According to ML-r²SCAN+rVV10, Ti₁₄H₈N₂O₆Nb (#2) (remark: probably metallic, and in good metals electrons carry most of the heat) has a glass limit of κ_lat of 1.97 W/m·K.
According to ML-r2SCAN, ZrNi₄B (#191) (remark: probably metallic, and in good metals electrons carry most of the heat) has a glass limit of κ_lat of 1.45 W/m·K.
According to ML-r²SCAN+rVV10, Al7P5Se3 (P-4m2) has a glass limit of κ_lat of 0.98 W/m·K.
At the ML-r2SCAN level, AuBa5P (P4/mmm) (remark: probably metallic, and in good metals electrons carry most of the heat) shows a glass limit of κ_lat of 0.218 W/m·K.
According to ML-r2SCAN, Y2ZnGa6 (Fm-3m) (remark: probably metallic, and in good metals electrons carry most of the heat) has a glass limit of κ_lat of 0.659 W/m·K.
At the ML-r2SCAN level, Mg₈Ir₂Au (#12) (remark: probably metallic, and in good metals electrons carry most of the heat) shows a glass limit of κ_lat of 0.664 W/m·K.
At the ML-r2SCAN level, LaY₂Ag₂ (#36) (remark: probably metallic, and in good metals electrons carry most of the heat) shows a glass limit of κ_lat of 0.387 W/m·K.
At the ML-r2SCAN level, RbMg₂Au (#63) (remark: probably metallic, and in good metals electrons carry most of the heat) shows a glass limit of κ_lat of 0.345 W/m·K.
At the ML-r2SCAN level, Sr₅Hf₃F₂₂ (#18) shows a glass limit of κ_lat of 0.94 W/m·K.
At the ML-r2SCAN level, Zr₉Nb₄Si₄C₂I (#99) (remark: probably metallic, and in good metals electrons carry most of the heat) shows a glass limit of κ_lat of 0.93 W/m·K.
At the ML-r2SCAN level, Sc3Mg4Zn (R-3m) (remark: probably metallic, and in good metals electrons carry most of the heat) shows a glass limit of κ_lat of 0.89 W/m·K.
At the ML-r²SCAN+U level, CsZr₂ScV₄O₁₂ (#166) shows a glass limit of κ_lat of 1.09 W/m·K.